Estimated by a model fitted to DFT

Compound & Symmetry & System & Theory & Result \\
\hline
wurtzite aluminium nitride & - & interstitial Co atom adjacent to an interstitial K atom & estimated DFT-HSE06 & binding energy E$_b$ ((Co$_{i}$–K$_{i}$)$^{-}$ formed from Co$_{i}^{-}$ + K$_{i}^{+}$ + e⁻, > 0 is attractive) 1.11 eV \\
HfZrO4 & Pc & Ca on Hf's site next to Ti on Hf's site, an ordered alloy & surrogate DFT-HSE06 & binding energy E$_b$ (Fermi level in the middle of the gap, > 0 is attractive) 0.23 eV \\
zinc-blende GaAs & F-43m & Fe on Ga's site next to Sb on Ga's site & ML-estimated DFT-HSE06 & binding energy E$_b$ ((Fe$_{Ga}$–Sb$_{Ga}$)$^{+}$ formed from Fe$_{Ga}^{-}$ + Sb$_{Ga}^{2+}$, > 0 is attractive) 0.62 eV \\
disilicon dinitride oxide & Cmc2$_1$, orthorhombic & interstitial Be atom adjacent to an interstitial Li atom & estimated DFT-HSE06 & binding energy E$_b$ ((Be$_{i}$–Li$_{i}$)$^{3+}$ formed from Be$_{i}^{2+}$ + Li$_{i}^{+}$, > 0 is attractive) -1.16 eV \\